These calculated values have been blurred a little, so none is exact.

At the approximate hybrid DFT (HSE06) level, the E$_v$(Ge) - E$_v$(Si$_{0.25}$Ge$_{0.75}$) for the interface of Ge on Si0.25Ge0.75(001) (remark: the alloy is an ordered stand-in) is about 0.21 eV.
In approximate DFT (r2SCAN), the E$_v$(Si$_{0.5}$Ge$_{0.5}$) - E$_v$(Si) associated with the heterojunction formed by Si$_{0.5}$Ge$_{0.5}$ on (110)-oriented Si (remark: the alloy is an ordered stand-in) is 0.46 eV.
The E$_v$(AlAs) - E$_v$(GaAs) for the interface of AlAs on GaAs(001), according to approximate DFT (r2SCAN), is about -0.3 eV.
For the interface of Si0.75Ge0.25 on Si(110) (remark: the alloy is an ordered stand-in), the E$_v$(Si$_{0.75}$Ge$_{0.25}$) - E$_v$(Si) expected from approximate hybrid DFT (HSE06) is about 0.3 eV.
The approximate hybrid DFT (HSE06) E$_v$(Si) - E$_v$(Si$_{0.75}$Ge$_{0.25}$) for the interface of Si on Si0.75Ge0.25(001) (remark: the alloy is an ordered stand-in) is about -0.1 eV.
Based on approximate DFT (r2SCAN), the E$_v$(In$_{0.5}$Al$_{0.5}$As) - E$_v$(In$_{0.5}$Ga$_{0.5}$As) for the interface of In$_{0.5}$Al$_{0.5}$As grown on (001) In$_{0.5}$Ga$_{0.5}$As is estimated at about -0.18 eV.
With approximate hybrid DFT (HSE06), the E$_v$(AlN) - E$_v$(GaN) for the interface of AlN grown on (0001) GaN is -0.7 eV.
With approximate DFT (r2SCAN), the E$_v$(InAs) - E$_v$(GaSb) for the interface of InAs grown on (001) GaSb is -0.4 eV.
In approximate hybrid DFT (HSE06), the E$_v$(GaAs) - E$_v$(Ge) associated with the heterojunction formed by GaAs on (110)-oriented Ge is -0.6 eV.
Going by approximate hybrid DFT (HSE06), the E$_v$(In$_{0.25}$Ga$_{0.75}$N) - E$_v$(GaN) for the interface of In$_{0.25}$Ga$_{0.75}$N grown on (0001) GaN should be 0.4 eV.
In the approximate DFT (r2SCAN) description of the interface of Si0.75Ge0.25 on Si(110) (remark: the alloy is an ordered stand-in), the E$_v$(Si$_{0.75}$Ge$_{0.25}$) - E$_v$(Si) is 0.17 eV.
Within approximate DFT (r2SCAN), the E$_v$(In$_{0.5}$Ga$_{0.5}$P) - E$_v$(GaAs) for the interface of In$_{0.5}$Ga$_{0.5}$P grown on (001) GaAs comes to -0.3 eV.
Note that the approximate DFT (r2SCAN) E$_v$(In$_{0.5}$Al$_{0.5}$As) - E$_v$(In$_{0.5}$Ga$_{0.5}$As) for the interface of In0.5Al0.5As on In0.5Ga0.5As(001) is about -0.05 eV.
For the interface of In0.25Ga0.75As on GaAs(001), the E$_v$(In$_{0.25}$Ga$_{0.75}$As) - E$_v$(GaAs) at the approximate DFT (r2SCAN) level of theory is about 0.1 eV.
Entry for the interface of Al$_{0.25}$Ga$_{0.75}$As grown on (001) GaAs: approximate DFT (r2SCAN) E$_v$(Al$_{0.25}$Ga$_{0.75}$As) - E$_v$(GaAs) = about -0.17 eV.
We report the approximate hybrid DFT (HSE06) E$_v$(Si$_{0.5}$Ge$_{0.5}$) - E$_v$(Si) for the heterojunction formed by Si$_{0.5}$Ge$_{0.5}$ on (111)-oriented Si (remark: the alloy is an ordered stand-in) as about 0.4 eV.
